At the ML-r²SCAN shifted to the HSE06 gap level, Ba3Lu2In2O9 (R32) shows a Δn at 589 nm of 0.040. According to ML-r2SCAN meta-GGA, TiMnPt₂ (Fm-3m, No. 225) has a L* (CIELAB colour) of 74.0.